InxGa1−xSb (x = 0.125)/Zn0.5625Cd0.4375Se0.9375Te0.0625 heterostructure, (001) orientation, at the in-plane lattice constant of GaAs; ML-HSE06 + spin-orbit coupling (remark: this method failed a lab check); hole barrier from the first layer into the second 1.8 eV